A fitted model's guesses

We ran ML-r2SCAN+rVV10 on CuNi3Te6O2 (R3m) and found that its electronic density of states at the Fermi level N(EF) is 0.416 per eV per atom.